Output of a DFT surrogate for possibly hypothetical materials (not simulated directly).

ML-r2SCAN run on MgTi5Ga2 in Pbam, no. 55 finished: permittivity at 633 nm (ε1) = -1.0
ML-r2SCAN run on B7Ir3RuRh7W in C2/m finished: permittivity at 633 nm (ε1) = -1.0
ML-r2SCAN run on YHf4Ru5 in P4/mmm, no. 123 finished: permittivity at 633 nm (ε1) = 3.8
ML-r2SCAN run on Co3Sb3SeS2 in Cmmm finished: permittivity at 633 nm (ε1) = 16.0
ML-r2SCAN run on YHf7TiN3 in P-4, no. 81 finished: permittivity at 633 nm (ε1) = 1.8
ML-r2SCAN run on Ca2GaAg3 in P-3m1, no. 164 finished: permittivity at 633 nm (ε1) = -12.5
ML-r2SCAN run on Si3Sb in Pmm2 finished: permittivity at 633 nm (ε1) = 11.1
ML-r2SCAN run on BaReIn3 in Cmmm finished: permittivity at 633 nm (ε1) = 11.2